Calculated results with some random noise added

When P on C's site next to S on C's site in 4H-SiC (P63mc) is calculated with approximate HSE06, the (+1/0) level relative to the valence band maximum is 2.79 eV.
We ran approximate HSE06 on a Sc dopant on an Al site complexed with a C dopant on a N site ($\mathrm{Sc_{Al}}$–$\mathrm{C_{N}}$) in w-aluminum nitride and found that its (0/−1) level relative to the valence band maximum is 1.75 eV.
We ran approximate HSE06 on the Ga–vacancy pair ($\mathrm{V_{Ge}}$–$\mathrm{Ga_{Ge}}$) in diamond-cubic germanium and found that its (−2/−3) level relative to the valence band maximum is 0.53 eV.
We ran approximate HSE06 on a Si dopant on an Al site complexed with a C dopant on an O site ($\mathrm{Si_{Al}}$–$\mathrm{C_{O}}$) in sapphire (alumina) and found that its (−1/−3) level relative to the valence band maximum is 8.05 eV.
When a beryllium divacancy ($\mathrm{V_{Be}}$–$\mathrm{V_{Be}}$) in wurtzite beryllium oxide (P6$_3$mc) is calculated with approximate HSE06 (remark: v_Be–v_Be can rearrange into a lower defect), the (0/−1) level relative to the valence band maximum is 2.33 eV.
When a Ga dopant on a Zr site complexed with a Cl dopant on an O site ($\mathrm{Ga_{Zr}}$–$\mathrm{Cl_{O}}$) in monoclinic zirconia (P2$_1$/c) is calculated with approximate HSE06 (remark: the host may rearrange around Cl_O–Ga_Zr(+4)), the (+4/0) level relative to the valence band maximum is 1.01 eV.
We ran approximate HSE06 on H in an interstitial position complexed with a F dopant on an O site ($\mathrm{H_{i}}$–$\mathrm{F_{O}}$) in cubic yttrium oxide and found that its (0/−1) level relative to the valence band maximum is 5.48 eV.
When Al on Ti's site next to a vacancy of O in anatase TiO2 (I41/amd) is calculated with approximate HSE06, the (+2/+1) level relative to the valence band maximum is 1.14 eV.
We ran approximate HSE06 on an O vacancy complexed with a Mg dopant on a Hf site ($\mathrm{V_{O}}$–$\mathrm{Mg_{Hf}}$) in HZO (Pc) (alloy in an ordered configuration) and found that its (−2/−4) level relative to the valence band maximum is 5.19 eV.
We ran approximate HSE06 on Y on Ca's site next to interstitial F in CaF2 (Fm-3m) and found that its (+1/0) level relative to the valence band maximum is 1.15 eV.
When H in an interstitial position complexed with a Sn dopant on a Ga site ($\mathrm{H_{i}}$–$\mathrm{Sn_{Ga}}$) in IGZO (P2/m) (alloy in an ordered configuration) is calculated with approximate HSE06, the (+2/0) level relative to the valence band maximum is 2.19 eV.
When an In dopant on a Ga site complexed with a Ca dopant on a Ga site ($\mathrm{In_{Ga}}$–$\mathrm{Ca_{Ga}}$) in beta-gallium oxide is calculated with approximate HSE06, the (0/−1) level relative to the valence band maximum is 0.79 eV.